Estimates only: a machine-learned model predicted what each named method would give, and no value below is a calculation or measurement. Some random noise has been added.

The ML-estimated HSE06 result for the neutral binding energy (referenced to the two isolated neutral defects, positive if pairing is favoured) of the nearest-neighbour configuration of a vacancy on the S sublattice and a single Sb atom replacing S in zinc-blende ZnS is 2.69 eV.
This section concerns the V_Mo defect next to H occupying one Se site in monolayer MoSe2, whose pair binding energy (energy of the isolated neutral defects minus that of the neutral pair) in ML-estimated HSE06 is about 1.3 eV.
ML-estimated HSE06 | the Sb_O substitutional defect directly beside H on the O sublattice in wurtzite ZnO (remark: all defects neutral) | defect-pair binding energy | 0.0 eV
This section concerns a complex of one vacancy and one B and two As on adjoining lattice sites in Ge, whose total complex binding energy (summed formation energies of the neutral constituents minus that of the neutral cluster) in ML-estimated HSE06 is about 3.0 eV.
In the ML-estimated r2SCAN description of an interface between Sc and SiGe(110) containing one Bi atom in place of a host Si atom (remark: an idealized interface), the solute segregation energy (energy with the dopant at its preferred interface site less that with it in the semiconductor) is about -1.9 eV.
Modelling interstitial Cr at the Si(110) face beneath a layer of Pt7Cu (remark: an idealized interface) with ML-estimated r2SCAN, one finds that the interface segregation energy (lowest-energy interface site minus semiconductor bulk site) is -1.31 eV.
Based on ML-estimated r2SCAN, the minimum segregation energy (interface minus semiconductor interior, at the most favourable site) for the Ti interstitial in the interfacial region of Nb (bcc)/Ge(001) (remark: an idealized interface) is estimated at -2.64 eV.
At the ML-estimated r2SCAN level, the work of separation for an interface holding B at 0.20 monolayer coverage between W(110) and TaN-ended ε-Fe2N-type Ta2N(10-11) (remark: not checked against measurements) is 3.8 J/m².
The ML-estimated r2SCAN+rVV10 number for the interfacial work of separation (both surfaces relaxed, impurity retained by the one that binds it more strongly) of an overlayer of Au(111) on Co-ended FeSi-type CoSi(111) with 1.1e15 atoms/cm² of N at the buried interface (remark: this method has passed no lab check, and failed one on pairs that react) is 1.3 J/m2.
For reference, the ML-estimated HSE06 binding energy (neutral pair relative to its separate neutral parts, positive if bound) for a defect pair in tetragonal SrTiO3 with the Mn_i defect next to the Cd_Sr substitutional defect is about 1.9 eV.
We consider Bi (arsenic type) on Si(111) with an interstitial W atom at the interface (remark: an idealized interface), for which the ML-estimated r2SCAN segregation energy (final minus initial energy as the dopant leaves the semiconductor interior for the best interface site) is -0.10 eV.
Within ML-estimated r2SCAN, the segregation energy (final minus initial energy as the dopant leaves the semiconductor interior for the best interface site) for an interstitial Co atom at the SiGe(001) face beneath a layer of GdSi (remark: an idealized interface) comes to about -3.73 eV.
For one S atom in place of a host Ge atom at the Ge(001) face beneath a layer of Ni2Ge (remark: an idealized interface), the ML-estimated r2SCAN interface segregation energy is -2.7 eV.
